Estimated by a model fitted to DFT

According to ML-r2SCAN+rVV10, NdAlO$_3$(10$\bar{1}$4) with a HfW$_2$(110) overlayer (remark: this method failed a lab check: work of separation) has a work of separation of 2.68 J/m². According to ML-r2SCAN+rVV10, Nb$_2$AlC(0001) with a Ti$_3$O(10$\bar{1}$0) overlayer has a work of separation of 4.09 J/m². At the ML-r2SCAN+rVV10 level, the Be(0001)/tugarinovite-type WO$_2$(100) interface (remark: this method has passed no lab check, and failed one on pairs that react) shows a work of separation of 1.65 J/m². According to ML-r2SCAN+rVV10, ScS(100) with a Nb$_2$Se$_3$(10$\bar{1}$) overlayer has a work of separation of 0.73 J/m². At the ML-r2SCAN+rVV10 level, PrB$_6$(111) with a MgPd(111) overlayer shows a work of separation of 2.01 J/m². At the ML-r2SCAN+rVV10 level, P-6m2 WN(10-10) on Pnma PtGe(101) shows a work of separation of 1.11 J/m². According to ML-r2SCAN+rVV10, Ta(111) with a MoSi$_2$(101) overlayer has a work of separation of 5.15 J/m². At the ML-r2SCAN+rVV10 level, Ag(111) with a MoSi$_2$(110) overlayer shows a work of separation of 2.3 J/m².